Estimates, from a fitted model

ML-estimated formation energy [eV/at.]
Zn2ThSe6 -1.02
K2US4 (I4/mmm) -1.55
Al1.94Sn0.06Np -0.39
PuSrO3 -3.45
Cu3ThS3 (P212121) -1.05
Na2ThAs2S8 -0.94
U3TiCaCs6O15 -2.97
PaF5 -3.88
AmS2 -1.87
SrPaN2 -1.67
PuS2 -1.86
AuU -0.36
K2LiPuF6 (Fm-3m) -3.52
PuAg -0.19
MoPuY2SrO9 -3.30
Ir2ULi18O16 -2.11